Surrogate-model predictions

| Formula | Functional | Remark | W_sep [J/m²] |
|---|---|---|---|
| bcc V(110)/cubic TiNiSn(110) | ML-r2SCAN+rVV10 | this method failed a lab check: work of separation | 4.52 |
| TiSi2(010) [Fddd]/trigonal HfS2(0001) | ML-r2SCAN+rVV10 | this method failed a lab check: work of separation | 0.54 |
| tetragonal PdHg(101)/fcc Ag(110) | ML-r2SCAN+rVV10 | - | 2 |
| tetragonal ZrS(001)/rhombohedral MgPdF6(01-12) | ML-r2SCAN+rVV10 | this method failed a lab check: work of separation | 2.95 |